Surrogate-model predictions

A-type lanthanum(III) oxide, complex of a Cl substitutional on O and a Ti substitutional on La (Cl<sub>O</sub>–Ti<sub>La</sub>) by ML-predicted HSE06 -> pairing energy ((Cl<sub>O</sub>-Ti<sub>La</sub>)<sup>0</sup> formed from Cl<sub>O</sub><sup>+1</sup> + Ti<sub>La</sub><sup>-1</sup>, positive if bound) 0.89 eV
gallium(III) nitride (GaN), complex of a N vacancy defect and the Li interstitial (Vac<sub>N</sub>–Li<sub>i</sub>) by ML-HSE06 -> pairing energy ((Vac<sub>N</sub>-Li<sub>i</sub>)<sup>+1</sup> formed from Vac<sub>N</sub><sup>0</sup> + Li<sub>i</sub><sup>+1</sup>, positive if bound) 0.51 eV